According to ML-r²SCAN+rVV10, the NiTe2/1L-SnSe2 contact has a unrelaxed work of separation of 0.32 J/m². According to ML-r2SCAN meta-GGA, C solute in Pt at 450 K has a free energy of segregation to grain boundaries of -0.39 eV. At the ML-r2SCAN meta-GGA level, Ti3Co2In [P4/mmm] shows a plasma frequency of 2.79 eV. According to ML-r2SCAN meta-GGA, amorphous aluminum silicon niobium oxide (Si/(Al+Si+Nb) = 0.16, Nb/(Al+Si+Nb) = 0.1) (remark: a learned potential made the glass) has a static dielectric constant of 8.8. At the ML-GGA-PBEsol level, the (101) surface plane of La5Ge3As [P4/ncc] shows a surface energy of 0.94 J/m2. At the ML-r²SCAN+rVV10 level, GaPO4 (0001) [P3121] on InGaN2 (100) [Pmc21] [wurtzite (11-20)] (remark: this method failed a lab check) shows a work of separation of 2.01 J/m². At the ML-r²SCAN+rVV10 level, the (2-15) surface plane of BaSc2In3Ge2Mo3As3 [P1] shows a surface energy of 1.13 J/m2. According to ML-r²SCAN+rVV10, amorphous Se92Hf8 oxide (remark: a learned potential made the glass) has a density of 4.46 g/cm³. According to ML-r²SCAN+rVV10, a-Ba–Ge–Sb (26 at.% Ba, 59 at.% Ge and 15 at.% Sb) (remark: a learned potential made the glass) has a Young's modulus of 40.5 GPa. According to ML-r²SCAN+rVV10 with HSE06 band edges, the NaF (001)–Ru (0001) interface has an electron barrier of 4.35 eV. According to ML-HSE06 with spin–orbit coupling, the In0.5625Al0.4375As0.25P0.75/Hg0.25Zn0.25Mg0.5Se heterojunction (substrate: InP(001)) (remark: this method failed a lab check) has an electron barrier from the first layer into the second of -0.50 eV. At the ML-r2SCAN meta-GGA level, Ba4TiIrO8 [Cmmm] shows a shear modulus of 53 GPa.